Approximate values: calculated results with some random noise added.

The binding energy E$_{b}$ for Mo$_{\mathrm{W}}^{×}$ + H$_{\mathrm{i}}^{×}$ → (Mo$_{\mathrm{W}}$-H$_{\mathrm{i}}$)$^{×}$ (> 0 is attractive) obtained with approximate r²SCAN for a defect pair of a Mo-for-W substitution and H in an interstitial position in tungstenite (WS$_{2}$) (P6$_{3}$/mmc) is -0.1 eV.
Next is a defect pair of a F-for-O substitution and a vacancy on the O sublattice in sinoite (Si$_{2}$N$_{2}$O), where approximate PBE0 puts the binding energy E$_{b}$ for F$_{\mathrm{O}}^{•}$ + V$_{\mathrm{O}}^{••}$ → (F$_{\mathrm{O}}$-V$_{\mathrm{O}}$)$^{•••}$ (> 0 is attractive) at -1.1 eV.
At the approximate HSE06 level, the binding energy E$_{b}$ for N$_{\mathrm{O}}^{•••}$ + S$_{\mathrm{O}}^{••••}$ → (N$_{\mathrm{O}}$-S$_{\mathrm{O}}$)$^{•••••••}$ (> 0 is attractive) for a defect pair of a N-for-O substitution and a S-for-O substitution in monoclinic HfO$_{2}$ (P2$_{1}$/c) (remark: N_O–S_O(+7) has rearranged away from the named sites; N_O–S_O(+7) may not be converged; the host may rearrange around N_O(+3); a level of N_O–S_O may be missing) is about 1.3 eV.
Going by approximate r²SCAN, the binding energy E$_{b}$ for As$_{\mathrm{C}}^{•}$ + H$_{\mathrm{i}}$′ → (As$_{\mathrm{C}}$-H$_{\mathrm{i}}$)$^{×}$ (> 0 is attractive) for As on C's site next to interstitial H in C (Fd-3m) should be about 1.12 eV.
Next is a defect pair of a Ta-for-Zr substitution and a vacancy on the Zr sublattice in monoclinic ZrO$_{2}$ (P2$_{1}$/c) (remark: v_Zr can rearrange into a lower defect), where approximate HSE06 puts the binding energy E$_{b}$ for n-type limit, E$_{F}$ = E$_{c}$ (> 0 is attractive) at about 0.36 eV.
For the binding energy E$_{b}$ for Hf$_{\mathrm{In}}^{•}$ + O$_{\mathrm{i}}^{•}$ → (Hf$_{\mathrm{In}}$-O$_{\mathrm{i}}$)$^{••}$ (> 0 is attractive) for a defect pair of a Hf-for-In substitution and a native O interstitial in bixbyite In$_{2}$O$_{3}$ (Ia-3), the approximate PBE0 value is -0.1 eV.
